Surrogate-model predictions

{"formula": "Si (elemental silicon)", "case": "Cu–Li defect pair (Cu_i–Li_i)", "xc": "estimated HSE06 hybrid DFT", "remark": "shallow levels aren't counted", "(1+/0) donor level below the conduction band [eV]": 0.21}